These calculated values have been blurred a little, so none is exact

## 4H-SiC, Ge on the Si site paired with Ti on the Si site
approximate HSE06 results
complex binding energy for total charge -1: -0.11 eV

## θ-Al2O3, Hf on Al's site next to Si on Al's site
approximate HSE06 results
binding energy (positive if they attract) (Hf_Al(-1) + Si_Al(+1) → Hf_Al–Si_Al(0)): 1.19 eV

## diamond cubic Si (Fd-3m), Al on Si's site next to As on Si's site
approximate HSE06 results
binding energy (positive if they attract) (Fermi level at the valence band's top): 0.74 eV

## HfZrO4 (Pc), Ti occupying one Hf site directly beside the Sc-on-Hf substitution, an ordered alloy
approximate HSE06 results
neutral-state association energy: -0.09 eV

## monoclinic ZrO2, N on O's site next to a vacancy of O
approximate HSE06 results
charge-neutral pair binding energy: 3.1 eV

## m-HfO2, In_Hf-Ti_Hf pair
approximate HSE06 results
charge-conserving binding energy for In_Hf(-1) + Ti_Hf(-2) → In_Hf–Ti_Hf(-3): -0.56 eV

## wurtzite AlN, first-neighbour pair formed by substitutional Ga on the Al site and one Zr atom in place of a host Al atom
approximate HSE06 results
binding energy (positive if they attract) (Fermi level at mid-gap): 0.39 eV

## beta-Ga2O3 (C2/m), Zr on Ga's site next to interstitial O
approximate HSE06 results
pair binding energy at total charge -1: 1.89 eV

## wurtzite GaN (P63mc), In_Ga substitution beside Fe at a Ga site
approximate HSE06 results
neutral complex dissociation energy: -0.14 eV

## zinc-blende CdTe (F-43m), nearest-neighbor pair of the Te vacancy and the Te vacancy
approximate HSE06 results
reaction energy gain for v_Te(0) + v_Te(0) → v_Te–v_Te(0): 0.92 eV